| crystal | method | remark | result |
|---|---|---|---|
| β-Ga2O3/β-AlIn0.25Ga0.75O3 on β-In0.25Ga1.75O3(010) | an ML model of a dielectric-dependent hybrid+SOC | this method failed a lab check | electron barrier from β-Ga₂O₃ into β-AlIn₀.₂₅Ga₀.₇₅O₃ 0.62 eV |
| SrZr₀.₂₅Hf₀.₇₅O₃–YLuO₃ heterointerface, coherently strained to (001)-oriented PbSnO₃ | an ML model of a dielectric-dependent hybrid+SOC | this method failed a lab check | electron barrier from SrZr₀.₂₅Hf₀.₇₅O₃ into YLuO₃ 0.99 eV |
| SrSnO3/LaLuO3 on Ba0.5Pb0.5Zr0.5Sn0.5O3(001) | an ML model of a dielectric-dependent hybrid+SOC | this method failed a lab check | electron barrier from SrSnO₃ into LaLuO₃ 3.47 eV |
| LaGa₀.₅Lu₀.₅O₃–SrGeO₃ heterointerface, coherently strained to (001)-oriented KTa₀.₂₅Sb₀.₇₅O₃ | an ML model of a dielectric-dependent hybrid+SOC | this method failed a lab check | electron barrier from LaGa₀.₅Lu₀.₅O₃ into SrGeO₃ -4.04 eV |
| AgNbO₃–SrHfO₃ heterointerface, coherently strained to (001)-oriented PbHfO₃ | an ML model of a dielectric-dependent hybrid+SOC | this method failed a lab check | electron barrier from AgNbO₃ into SrHfO₃ 2.95 eV |
| KNbO3/KTa0.25Nb0.75O3 on SrTiO3(001) | an ML model of a dielectric-dependent hybrid+SOC | this method failed a lab check | electron barrier from KNbO₃ into KTa₀.₂₅Nb₀.₇₅O₃ 0.09 eV |
| PbHf₀.₅Sn₀.₅O₃–LaAl₀.₂₅Sc₀.₇₅O₃ heterointerface, coherently strained to (001)-oriented Ba₀.₅Ca₀.₅Zr₀.₂₅Hf₀.₇₅O₃ | an ML model of a dielectric-dependent hybrid+SOC | this method failed a lab check | electron barrier from PbHf₀.₅Sn₀.₅O₃ into LaAl₀.₂₅Sc₀.₇₅O₃ 2.21 eV |
| β-Al₀.₇₅In₀.₅Ga₀.₇₅O₃–β-AlGaO₃ heterointerface, coherently strained to (010)-oriented β-Ga₂O₃ | an ML model of a dielectric-dependent hybrid+SOC | this method failed a lab check | electron barrier from β-Al₀.₇₅In₀.₅Ga₀.₇₅O₃ into β-AlGaO₃ 1.14 eV |